Rough figures, taken from calculations and perturbed at random

Compound; Space group; Case; Theory; Remark; Result
bixbyite In2O3; Ia-3; vacancy of O next to a vacancy of O; approximate DFT-HSE06; -; binding energy (positive if they attract) (Fermi level at the host's own trapped hole's level) -1.22 eV
2H-tungsten(IV) selenide; -; vacancy–Ta complex (V_W–Ta_W); approximate DFT-HSE06; -; transition level above valence band (0/-1) 0.66 eV
zinc-blende ZnSe; F-43m, #216; Sn–vacancy pair moving on the Zn sublattice, q=0; approximate DFT-r2SCAN; -; migration barrier (in all three dimensions) 1.56 eV
cubic gallium(III) arsenide; -; H–Si complex (H_i–Si_As); approximate DFT-HSE06; -; binding energy (positive if they attract) (Si_As(-1) + H_i(+1) → Si_As–H_i(0)) 0.99 eV
bixbyite scandium(III) oxide; Ia-3, #206; interstitial Pd (Pd_i) diffusion, q=0; approximate DFT-r2SCAN; -; migration barrier (in all three dimensions) 0.66 eV
ordered Hf0.5Zr0.5O2; Pc, #7; H–Ga complex (H_i–Ga_Hf), an ordered alloy; approximate DFT-HSE06; -; binding energy (positive if they attract) (Ga_Hf(-1) + H_i(-1) → Ga_Hf–H_i(-2)) -0.12 eV
elemental silicon-I; -; N–Sn complex (N_i–Sn_Si); approximate DFT-HSE06; -; transition level above valence band (0/-1) 1.27 eV
hexagonal La2O3; P-3m1; vacancy of La next to a vacancy of O; approximate DFT-HSE06; "the host may rearrange around v_La–v_O(0); the host may rearrange around v_La(0)"; binding energy (positive if they attract) (between neutral defects) 5.8 eV